Estimated by a model fitted to DFT

| compound | functional | remark | ideal work of separation [J/m2] |
|---|---|---|---|
| BiNbO₄(110) [Pnna]/C(111) [Fd-3m] interface | surrogate r2SCAN+rVV10 | - | 3.03 |
| K(110)/ZnO(10−10) (wurtzite type) interface | surrogate r2SCAN+rVV10 | this method failed a lab check: a work of adhesion's change between two substrates | 0.78 |